These calculated values have been blurred a little, so none is exact.

When the Zn-vacancy pair (Zn_Ga–V_In) in CuAu-I ordered GaInAs2 (#115, compositionally ordered alloy) (remark: Zn_Ga–v_In(0) can rearrange into a lower defect; the host may rearrange around Zn_Ga–v_In(0); v_In can rearrange into a lower defect) is treated with approximate hybrid DFT (HSE06), the pair binding energy for neutral defects (> 0 is attractive) is 0.80 eV.
With exchange and correlation described by approximate hybrid DFT (HSE06), the pair binding energy for neutral defects (> 0 is attractive) for the B-Si pair (B_Ge–Si_Ge) in Ge is 0.1 eV.
Using approximate hybrid DFT (HSE06), we find that the pair binding energy for neutral defects (> 0 is attractive) for the Sn-H pair (Sn_Ge–H_i) in Ge is about 0.1 eV.
With the approximate hybrid DFT (HSE06) functional, the pair binding energy for neutral defects (> 0 is attractive) for La on Zr's site next to Sc on Hf's site in HfZrO4 (Pc, an ordered alloy) works out to 1.27 eV.
In approximate hybrid DFT (HSE06), the pair binding energy for neutral defects (> 0 is attractive) associated with the B–vacancy pair (B_C–V_C) in cubic diamond (C) is about 3.39 eV.
